Machine-learning estimates, not calculations

Formula; Functional; Remark; Work of separation [J/m²]
P63/mmc V2GaC(10-10) on I-42d CdSiAs2(101); ML-predicted r2SCAN+rVV10; this method failed a lab check: work of separation; 1.33
film of Ca₂SnO₄(010) on InGaN₂(010) [wurtzite (10-10)]; ML-predicted r2SCAN+rVV10; -; 1.69
film of body-centered cubic W(110) on Ca₂Ga₂O₅(110); ML-predicted r2SCAN+rVV10; this method failed a lab check: work of separation; 1.42
film of HfH₂(101) on W₂B(001); ML-predicted r2SCAN+rVV10; -; 4.12
film of Au(111) on SiTe₂(101̄0); ML-predicted r2SCAN+rVV10; -; 0.88
film of ZrC(100) on Sc₅Si₃(101̄0); ML-predicted r2SCAN+rVV10; -; 2.26
film of BaTiSi₃O₉(0001) on hexagonal MoS₂(0001); ML-predicted r2SCAN+rVV10; -; 0.34
P63/mmc Hf(10-11) on I4/mmm Hf3Te2(001); ML-predicted r2SCAN+rVV10; -; 1.65
P-6m2 WC(11-20) on Fm-3m PbSe(110); ML-predicted r2SCAN+rVV10; this method failed a lab check: work of separation; 1.8
Im-3m Nb(100) on Cmcm VB(010); ML-predicted r2SCAN+rVV10; -; 5.02
film of tetragonal MoO₂(001) on Mg₂SiO₄(010); ML-predicted r2SCAN+rVV10; this method failed a lab check: work of separation; 2.13
film of Ti₂C(111) on Dy(0001); ML-predicted r2SCAN+rVV10; -; 3.32
film of YNi₂(111) on GeF₂(101); ML-predicted r2SCAN+rVV10; this method failed a lab check: work of separation; 3.3
P42/mnm TaO2(100) on P63/mmc Ru(0001); ML-predicted r2SCAN+rVV10; -; 2.06
F-43m InP(100) on I-42d ZnSiAs2(101); ML-predicted r2SCAN+rVV10; -; 1.12
film of Mo(100) on Sc₂Si₂O₇(010); ML-predicted r2SCAN+rVV10; this method failed a lab check: work of separation; 1.89